crystal  symmetry  system  theory  result
Y4GaN5  P2/m  -  ML-DFT (r2SCAN)  rigidity modulus 95 GPa
Re2N  Pbcn  N vacancy (V(N)) diffusion, path: the easiest  ML-r2SCAN on a learned potential's paths  migration barrier 2.44 eV